Rough figures, taken from calculations and perturbed at random

According to approximate DFT-HSE06, the N_O–F_i complex in monoclinic HfO2 (space group P21/c, No. 14) (remark: N_O–F_i(0) can rearrange into a lower defect; N_O–F_i can rearrange into a lower defect; the host may rearrange around F_i(0); F_i can rearrange into a lower defect) has a complex binding energy for neutral defects (> 0 is attractive) of 2.25 eV.
At the approximate DFT-HSE06 level, the Li_Ga–Si_Ga complex in GaN shows a complex binding energy for neutral defects (> 0 is attractive) of 3.76 eV.
At the approximate DFT-HSE06 level, the V_O–V_Zr complex in HfZrO4 (space group Pc, No. 7) (alloy in an ordered configuration) (remark: the host may rearrange around v_O–v_Zr(0); v_Zr(0) can rearrange into a lower defect; the host may rearrange around v_Zr(0); v_Zr can rearrange into a lower defect) shows a complex binding energy for neutral defects (> 0 is attractive) of 6.8 eV.
At the approximate DFT-HSE06 level, the Ga_Si–Ge_Si complex in low quartz (SiO2) shows a complex binding energy for (Ga_Si-Ge_Si)^1+ formed from Ga_Si^1+ + Ge_Si^0 (> 0 is attractive) of 0.49 eV.